Surrogate-model predictions (not first-principles results):

Calculations on Li11HfP5 (#8) with ML-r2SCAN meta-GGA yield a r2SCAN electronic dielectric constant of 6.76.
With ML-r²SCANh, we obtain for Zn3WN4 (Pmn21) an ion-clamped dielectric constant of 5.94.
With ML-HSE06 hybrid DFT, we obtain for SrAu2S2 (#141) an ion-clamped dielectric constant of 6.06.
With ML-r2SCAN meta-GGA, we obtain for Ba3PbO5 (I4/mcm) a r2SCAN electronic dielectric constant of 4.33.
Calculations on CaAt2·6H2O (#150) with ML-HSE06 hybrid DFT yield an ion-clamped dielectric constant of 2.90.
With ML-r2SCAN meta-GGA, we obtain for β-Na2ThF6 an ion-clamped dielectric constant of 2.24.
With ML-r2SCAN meta-GGA, we obtain for Ca5S2N6 (C2/m) a r2SCAN electronic dielectric constant of 5.34.
With ML-HSE06 hybrid DFT, we obtain for RbPbLaCl6 (Cm) an ion-clamped dielectric constant of 3.04.
With ML-HSE06, on the structure from r²SCAN, we obtain for RbVZnSnO4 (#2) an ion-clamped dielectric constant from the HSE06 hybrid functional of 4.06.
Calculations on LaScTeO6 (#149) with ML-HSE06, on the structure from r²SCAN yield an ion-clamped dielectric constant from the HSE06 hybrid functional of 3.56.
With ML-r²SCANh, we obtain for warwickite MgScBO4 an ion-clamped dielectric constant of 3.24.
Calculations on ordered Al0.5In1.5Ge2O7 (#14) with ML-HSE06 hybrid DFT yield an ion-clamped dielectric constant of 3.62.
Calculations on Hf7SiO16 (#2) with ML-r²SCANh yield an ion-clamped dielectric constant of 4.15.
Calculations on NaUTl2PdS6 (#63) with ML-HSEsol yield an ion-clamped dielectric constant of 8.1.
With ML-r2SCAN meta-GGA, we obtain for Be2AlO2N (#4) a r2SCAN electronic dielectric constant of 3.42.
Calculations on SrZn2F6 (#162) with ML-r2SCAN meta-GGA yield an ion-clamped dielectric constant of 2.17.
Calculations on Tl3UGe2Te6 (#12) with ML-r²SCAN and r²SCAN+rVV10 yield an ion-clamped dielectric constant of 17.2.
Calculations on RbGdSe2 (#166) with ML-r²SCAN+rVV10 and HSE06 yield an ion-clamped dielectric constant of 4.94.
Calculations on Ca2Al2Hf2O9 (#62) with ML-HSE06 hybrid DFT yield an ion-clamped dielectric constant of 3.36.
With ML-r2SCAN meta-GGA, we obtain for CdN2O3·2H2O (#14) an ion-clamped dielectric constant of 2.60.
Calculations on Na2SiP2 (Pc) with ML-r2SCAN meta-GGA yield a r2SCAN electronic dielectric constant of 6.25.
With ML-r2SCAN meta-GGA, we obtain for Fr3AsSe3 (P213) a r2SCAN electronic dielectric constant of 3.91.
With ML-r2SCAN meta-GGA, we obtain for LiTlHPO3 (#5) an ion-clamped dielectric constant of 3.25.
With ML-HSE06 hybrid DFT, we obtain for MgZnSeO (#156) an ion-clamped dielectric constant of 4.42.